Machine-learning estimates for real and hypothetical materials:

- BaSb2Se4 (No. 9): ML-r2SCAN+rVV10 shear modulus μ 11.1 GPa